Learned estimates of DFT results (not calculations).

ML-r²SCAN+rVV10 run on B0.54N0.1H0.36 glass (1.966 g/cc) (remark: a learned potential made the glass) finished: Young modulus = 187 GPa
ML-DFT-r2SCAN run on non-crystalline Co89Nb7B4 (remark: a learned potential made the glass; the modulus is about 15% above a fully relaxed glass's) finished: Young modulus = 159 GPa
ML-r²SCAN+rVV10 run on amorphous Sb27Ga14Te59 (remark: a learned potential made the glass) finished: Young modulus = 22.4 GPa
ML-r²SCAN+rVV10 run on Lu2O3-doped Al2O3 glass (8 mol% Lu2O3) (remark: a learned potential made the glass) finished: Young modulus = 154 GPa
ML-r²SCAN+rVV10 run on amorphous As29Te63S8 (remark: a learned potential made the glass) finished: Young modulus = 19.0 GPa
ML-r²SCAN+rVV10 run on amorphous Ti54Hf31Zn15 oxide (remark: a learned potential made the glass) finished: Young modulus = 127 GPa
ML-DFT-r2SCAN run on amorphous Co42B31Fe17Zr10 (remark: a learned potential made the glass; the modulus is about 15% above a fully relaxed glass's) finished: Young modulus = 192 GPa
ML-r²SCAN+rVV10 run on SiO2-Ta2O5 glass (molar ratio 67.5:32.5) (remark: a learned potential made the glass) finished: Young modulus = 73 GPa
ML-DFT-r2SCAN run on non-crystalline Co63Cu24Ga13 (remark: a learned potential made the glass; the modulus is about 15% above a fully relaxed glass's) finished: Young modulus = 126 GPa
ML-r²SCAN+rVV10 run on SiO2/ZrO2-doped TeO2 glass (8 mol% SiO2 and 7 mol% ZrO2) (remark: a learned potential made the glass) finished: Young modulus = 48.2 GPa
ML-r²SCAN+rVV10 run on Al2O3-SiO2-BaO glass (molar ratio 48.1:26.7:25.2) (remark: a learned potential made the glass) finished: Young modulus = 88 GPa
ML-r²SCAN+rVV10 run on B2O3-Al2O3 glass (44 mol% Al2O3, balance B2O3) (remark: a learned potential made the glass) finished: Young modulus = 75 GPa
ML-r²SCAN+rVV10 run on HfO2-TeO2-La2O3-Nb2O5 glass (molar ratio 41.5:36.6:17.1:4.9) (remark: a learned potential made the glass) finished: Young modulus = 74 GPa
ML-r²SCAN+rVV10 run on Al2O3-La2O3-TiO2-Y2O3 glass (molar ratio 25:23.4:43.8:7.8) (remark: a learned potential made the glass) finished: Young modulus = 104 GPa
ML-r²SCAN+rVV10 run on C18Si82 glass (2.475 g/cc) (remark: a learned potential made the glass) finished: Young modulus = 144 GPa
ML-r²SCAN+rVV10 run on La2O3/ZrO2-doped TiO2 glass (4.2 mol% La2O3 and 4.2 mol% ZrO2) (remark: a learned potential made the glass) finished: Young modulus = 121 GPa
ML-r²SCAN+rVV10 run on amorphous Ga61Ti39 oxide (remark: a learned potential made the glass) finished: Young modulus = 112 GPa
ML-r²SCAN+rVV10 run on In2O3-SnO2-Ga2O3-ZnO glass (molar ratio 34.6:30.9:12.5:22.1) (remark: a learned potential made the glass) finished: Young modulus = 112 GPa
ML-DFT-r2SCAN run on amorphous Hf71B22W7 (remark: a learned potential made the glass; the modulus is about 15% above a fully relaxed glass's) finished: Young modulus = 124 GPa
ML-r²SCAN+rVV10 run on Al0.61Ca0.39O0.27N0.69 glass (remark: a learned potential made the glass) finished: Young modulus = 135 GPa
ML-r²SCAN+rVV10 run on Hf0.64Y0.21Al0.15O0.73N0.73 glass (remark: a learned potential made the glass) finished: Young modulus = 148 GPa
ML-r²SCAN+rVV10 run on Ta0.96Y0.04O0.96N glass (remark: a learned potential made the glass) finished: Young modulus = 143 GPa
ML-r²SCAN+rVV10 run on amorphous Sb65Ta26Zn9 oxide (remark: a learned potential made the glass) finished: Young modulus = 86 GPa
ML-r²SCAN+rVV10 run on SiO2/Bi2O3-doped HfO2 glass (12.5 mol% SiO2 and 4.2 mol% Bi2O3) (remark: a learned potential made the glass) finished: Young modulus = 128 GPa